Rh16Ta6Ge7 (111) (space group Fm-3m, No. 225) by ML-DFT-r2SCAN → surface energy 1.89 J/m²
Ga3LaO6 (100) (space group C2/c, No. 15) by ML-DFT-r2SCAN → surface energy 0.83 J/m²
TlRb2SbBr2F6 (11-4) (space group Cm, No. 8) by ML-DFT-r2SCAN → surface energy 0.14 J/m²
Ba3Pt7Ag8 (space group Imma), (013) surface by ML-DFT-r2SCAN → surface energy 1.06 J/m²
Al2Be4Po7 (101) (space group Pma2, No. 28) by ML-DFT-r2SCAN → surface energy 0.32 J/m²
Gd2HoAl2Au3 (space group P4mm), (102) surface by ML-DFT-r2SCAN → surface energy 1.17 J/m²
Pa3ClO8 (space group C2/m), (100) surface by ML-r2SCAN+rVV10 → surface energy 0.48 J/m²
Sr2Ti4O (211) (space group Fd-3m, No. 227) by ML-DFT-r2SCAN → surface energy 0.81 J/m²
LaAlPd10 (space group Pm-3m), (100) surface by ML-DFT-r2SCAN → surface energy 1.46 J/m²
In2HgGeAs4 (121) (space group I-4, No. 82) by ML-DFT-r2SCAN → surface energy 0.56 J/m²
Hf3Cd2O8 (001) (space group P-1, No. 2) by ML-r2SCAN+U → surface energy 0.97 J/m²
AlScLa2O6 (01-12) (space group R-3, No. 148) by ML-DFT-r2SCAN → surface energy 1.45 J/m²
AlScO3 (10-10) (space group P6_3cm, No. 185) by ML-DFT-r2SCAN → surface energy 1.47 J/m²
AuAg2IrBa8 (001) (space group P2/m, No. 10) by ML-DFT-r2SCAN → surface energy 0.33 J/m²
MnGeO4 (110) (space group Pnma, No. 62) by ML-r2SCAN+U → surface energy 1.04 J/m²
Pt6TiHf2Mn3 (100) (space group I4/mmm, No. 139) by ML-DFT-r2SCAN → surface energy 1.84 J/m²